At the ML-DFT (r2SCAN) level, Mn2Be10Zn3Pt10 [Fmm2] shows a bulk modulus of 188 GPa.